Machine-learning estimates, not calculations

| formula | symmetry | case | theory | remark | result |
|---|---|---|---|---|---|
| indium(III) phosphide | F-43m | Vac_P-mediated Se_P diffusion, zinc-blende, q = -2 | ML-estimated DFT-r2SCAN | - | migration barrier 2.38 eV |
| alpha-Al2O3 | R-3c | B on Al's site next to interstitial Cr | ML-estimated DFT-HSE06 | shallow levels aren't counted | transition level below conduction band (0/-1) 1.3 eV |
| B4 zinc(II) oxide | - | complex formed by silicon on the oxygen site and a beryllium interstitial defect | estimated DFT-HSE06 | - | binding energy (positive if they attract) (Si_O(+2) + Be_i(+2) → Si_O–Be_i(+4)) -0.95 eV |
| ceria (CeO2) | Fm-3m | Fe on Ce's site next to Sb on Ce's site | estimated DFT-HSE06 | - | binding energy (positive if they attract) (Fe_Ce(+1) + Sb_Ce(+1) → Fe_Ce–Sb_Ce(+2)) 0.16 eV |
| zinc-blende gallium(III) arsenide | F-43m | complex formed by an arsenic-on-gallium antisite defect and a lithium interstitial defect | estimated DFT-HSE06 | - | binding energy (positive if they attract) (As_Ga(+1) + Li_i(+1) → As_Ga–Li_i(+2)) -0.3 eV |
| 2H-WS2 | P63/mmc | Li on W's site next to interstitial Li | ML-estimated DFT-HSE06 | - | binding energy (positive if they attract) (Li_W(-2) + Li_i(+1) → Li_W–Li_i(-1)) 1.43 eV |
| beta-Ga2O3 | C2/m | interstitial Ga next to interstitial Ga | ML-predicted DFT-HSE06 | - | binding energy (positive if they attract) (Ga_i(+1) + Ga_i(+3) → Ga_i–Ga_i(+4)) -0.61 eV |
| silicon | Fd-3m | gallium interstitial migration, diamond-cubic, q = 0 | ML-predicted DFT-r2SCAN | - | migration barrier 1.12 eV |
| 2H-molybdenum disulphide | - | complex formed by a nickel interstitial defect and a nickel interstitial defect | estimated DFT-HSE06 | - | binding energy (positive if they attract) (Fermi level at mid-gap) 0.07 eV |
| zinc-blende SiGe | F-43m | complex formed by tin on the germanium site and a silicon vacancy defect, ordered mixed crystal | estimated DFT-HSE06 | shallow levels aren't counted | transition level above valence band (-1/-2) 0.81 eV |
| wurtzite aluminum nitride | - | complex formed by rhenium on the aluminum site and titanium on the aluminum site | ML-estimated DFT-HSE06 | shallow levels aren't counted | transition level above valence band (+3/+2) 1.55 eV |
| 2H-tungsten diselenide | - | complex formed by cadmium on the tungsten site and chlorine on the selenium site | estimated DFT-HSE06 | - | binding energy (positive if they attract) (Cd_W(-1) + Cl_Se(+1) → Cd_W–Cl_Se(0)) 1.27 eV |
| ferroelectric orthorhombic hafnia | - | complex formed by carbon on the oxygen site and nickel on the hafnium site | ML-DFT-HSE06 | - | binding energy (positive if they attract) (between neutral defects) 5.57 eV |
| cubic Sc2O3 | Ia-3 | Br on O's site next to In on Sc's site | ML-estimated DFT-HSE06 | shallow levels aren't counted | transition level above valence band (-1/-2) 5.62 eV |
| HfZrO4 | Pc | Mg on Zr's site next to a vacancy of Zr, an ordered alloy | ML-predicted DFT-HSE06 | - | binding energy (positive if they attract) (Mg_Zr(-2) + v_Zr(0) → Mg_Zr–v_Zr(-2)) 0.79 eV |
| bixbyite yttria | - | complex formed by barium on the yttrium site and a manganese interstitial defect | estimated DFT-HSE06 | shallow levels aren't counted | transition level above valence band (+3/+2) 1.16 eV |